Estimates for ideal, clean interfaces

| formula | method | remark | work of separation [J/m²] |
|---|---|---|---|
| P63/mmc Co(0001) on R-3m NaRhO2(10-14) | surrogate r²SCAN+rVV10 | this method failed a lab check: work of separation | 1.9 |
| Cu2MgSiSe4(010) (Pmn2_1)/Ag2ZnSiS4(010) (Pc) interface | surrogate r²SCAN+rVV10 | - | 0.73 |
| HfIr3(111) (Pm-3m)/NiBr2(0001) (R-3m) interface | surrogate r²SCAN+rVV10 | this method failed a lab check: work of separation | 0.62 |
| P63/mmc ScTe(10-10) on Pnma SrY2O4(100) | surrogate r²SCAN+rVV10 | this method failed a lab check: work of separation | 0.47 |
| Ti9Se2(010) (Pbam)/Ta4N5(001) (I4/m) interface | surrogate r²SCAN+rVV10 | - | 2.48 |
| Pnma TiB(101) on Pm-3n Nb3Pt(110) | surrogate r²SCAN+rVV10 | - | 5.36 |
| CuAu(110) (P4/mmm)/Cr2O3(0001) (R-3c) interface | surrogate r²SCAN+rVV10 | this method failed a lab check: work of separation | 1.51 |
| TaN(10-10) (P-6m2)/OsAl2(001) (I4/mmm) interface | surrogate r²SCAN+rVV10 | this method failed a lab check: work of separation | 2.39 |
| Sb2Se3(100) (Pnma)/LaSeF(10-12) (P6_3/mmc) interface | surrogate r²SCAN+rVV10 | - | 0.4 |
| Ru(10-10) (P6_3/mmc)/HgF2(100) (Fm-3m) interface | surrogate r²SCAN+rVV10 | this method failed a lab check: work of separation | 2.52 |
| CuAlO2(01-12) (R-3m)/LaYO3(100) (Pnma) interface | surrogate r²SCAN+rVV10 | - | 1.61 |
| Pm-3m TlBr(110) on F-43m ThNiSn(110) | surrogate r²SCAN+rVV10 | - | 1.28 |
| NbP(001) (I4_1md)/PrBr3(10-10) (P6_3/m) interface | surrogate r²SCAN+rVV10 | this method failed a lab check: work of separation | 1.06 |
| Cr2AlC(0001) (P6_3/mmc)/VB(010) (Cmcm) interface | surrogate r²SCAN+rVV10 | - | 5.97 |
| MgPd(110) (Pm-3m)/LaTe(100) (Fm-3m) interface | surrogate r²SCAN+rVV10 | - | 1.48 |
| Sr(111)/Y2SiO5(001) stack | surrogate r²SCAN+rVV10 | this method failed a lab check: a work of adhesion's change between two substrates | 1 |
| In(110) (I4/mmm)/BaTe2(112) (I4/mcm) interface | surrogate r²SCAN+rVV10 | this method failed a lab check: work of separation | 0.75 |
| P63mc MoN(11-20) on I4/mmm In(101) | surrogate r²SCAN+rVV10 | - | 2.13 |
| Ibam V6Si5(010) on Pm-3m SmRh(100) | surrogate r²SCAN+rVV10 | - | 4.57 |
| YB6(111) (Pm-3m)/MgBr2(0001) (P-3m1) interface | surrogate r²SCAN+rVV10 | this method failed a lab check: work of separation | 0.28 |
| Co(0001) (P6_3/mmc)/HfSiS(001) (P4/nmm) interface | surrogate r²SCAN+rVV10 | - | 1.69 |
| NiSb(0001) (P6_3/mmc)/KrF2(112) (I4/mmm) interface | surrogate r²SCAN+rVV10 | this method failed a lab check: work of separation | 3.38 |
| Pm-3m Ba3SnO(111) on Fd-3m YNi2(111) | surrogate r²SCAN+rVV10 | - | 1.87 |
| ScPt3(100) (Pm-3m)/GdInO3(10-10) (P6_3cm) interface | surrogate r²SCAN+rVV10 | this method failed a lab check: work of separation | 2.27 |